crystal; symmetry; case; method; remark; result
Ca3Nb7Tl4; Immm; (012) surface; ML-r²SCAN; -; work function 3.43 eV
Pm-3n V3Sb(100) on Cmcm BaCu4S3(010); -; -; ML-r2SCAN+rVV10 with HSE06 band edges; this method failed a lab check; electron barrier 0.03 eV
LiCa3YMg3Se4S4; P-1, #2; -; ML-r²SCAN; -; static dielectric constant 15.5
Al0.375Ga0.625As0.875P0.125/AlP heterostructure, pseudomorphic on Al0.625Ga0.375P(001); -; -; ML-HSE06 with spin–orbit coupling; this method failed a lab check; hole barrier from the first layer into the second 1.04 eV
Ir2FeGe; P63/mmc; -; ML-r²SCAN; -; plasma frequency 4.83 eV
Sr2Sn3O8; C2/m, #12; -; ML-r²SCAN; -; electron effective mass 0.36 m_e
Ra2Ti(OH)8; P21/c, #14; -; ML-r²SCAN; -; electron effective mass 14.4 m_e
ordered Sr0.5Ca0.5SnO3; R-3, #148; -; ML-HSE06; -; predicted band gap 4.64 eV
K2Zn3Se4; P-4m2, #115; -; ML-r2SCAN+rVV10; -; bulk modulus 39.0 GPa
Na2Sc2W3TeO16; P2; -; ML-r²SCAN; -; electronic permittivity by r2SCAN 4.00
amorphous Si47Y25Al18Ti10 oxynitride with 14% N; -; -; ML-r²SCAN; a learned potential made the glass; predicted gap with tail states 2.77 eV
RuV2Mn2; I4/mmm, #139; (101) facet; ML-r²SCAN; -; work function 3.86 eV
TiCu on a Ga2AsSb(110) substrate; -; -; ML-r2SCAN with HSE06 band edges; this method failed a lab check; electron barrier -0.01 eV
CaZnC2N4; I-4, #82; -; ML-HSE06; -; predicted band gap 4.86 eV
IrY3Zn4; Pmma, #51; -; ML-r²SCAN; -; plasma frequency 3.30 eV
InGaAs (50% In)/SiGe (21.875% Ge) heterostructure, pseudomorphic on Al0.75Ga0.25As(110); -; -; ML-HSE06 with spin–orbit coupling; this method failed a lab check; electron barrier from the first layer into the second 0.00 eV